ML-r²SCAN+rVV10 gives Na3Sr3Ti4Ge2O18 (No. 123) a predicted band gap of 0.00 eV.